Machine-learning estimates, not calculations

| compound | space group | case | theory | result |
|---|---|---|---|---|
| α-quartz SiO2 | - | interstitial K next to an O interstitial | surrogate HSE06 | binding energy with the Fermi level at the valence band's top -0.76 eV |
| theta-Al2O3 | C2/m | nearest-neighbor pair of Re substituting for Al and F substituting for O | surrogate HSE06 | pair binding energy at total charge +3 -1.39 eV |
| monoclinic HfO2 | - | Sc atom occupying a Hf site next to substitutional Si on the O sublattice | estimated HSE06 | complex binding energy for total charge -1 0.39 eV |
| diamond | - | C_i-Cl_i pair | ML-estimated HSE06 | pair binding energy (C_i(-1) + Cl_i(0) → C_i–Cl_i(-1)) 4.84 eV |
| wurtzite GaN | - | Te_N-Ga_i complex | ML-estimated HSE06 | binding energy when E_F lies at the valence band's top -1.26 eV |
| diamond cubic Si | - | Ag on Si's site next to S on Si's site | ML-estimated HSE06 | binding energy of the -1 complex 2.27 eV |
| 4H-SiC | - | substitutional Te on the Si site and substitutional Zr on the Si site on neighbouring sites | surrogate HSE06 | binding energy associated with Te_Si(0) + Zr_Si(-1) → Te_Si–Zr_Si(-1) 0.54 eV |
| monoclinic ZrO2 | - | O interstitial directly beside a single Fe atom replacing Zr | ML-predicted HSE06 | fixed-charge binding energy (q = -4) -0.43 eV |